Learned estimates of DFT results for possibly hypothetical materials (not simulated directly):

Nd2Mg16ZnSb5 (P-3, trigonal) by ML-r2SCAN → reflectance (650 nm) 59.3 %
Na2TcPb (P4/mmm) by ML-r2SCAN → reflectance (650 nm) 55.0 %
Sc6MgIr5 (Immm, orthorhombic) by ML-r2SCAN → reflectance (650 nm) 60.7 %
Hf3Co2 (C2/m, monoclinic) by ML-r2SCAN → reflectance (650 nm) 55.6 %
Ir5W3 (P63/mcm, hexagonal) by ML-r2SCAN → reflectance (650 nm) 58.7 %
LaMgAgZn (F-43m, cubic) by ML-r2SCAN → reflectance (650 nm) 63.2 %
Ba6Fe3BAs7Pd3 (C2/m, monoclinic) by ML-r2SCAN → reflectance (650 nm) 38.0 %
LaTbBiO2 (I4mm, tetragonal) by ML-r2SCAN → reflectance (650 nm) 52.1 %
Y2Mg2NbGa6Rh3 (P4/mmm, tetragonal) by ML-r2SCAN → reflectance (650 nm) 58.1 %
MgNi2Al (Fm-3m) by ML-r2SCAN → reflectance (650 nm) 53.2 %
LaPt2ZnGa2 (P-3m1) by ML-r2SCAN → reflectance (650 nm) 58.4 %
PtPdCuGe (F-43m, cubic) by ML-r2SCAN → reflectance (650 nm) 58.1 %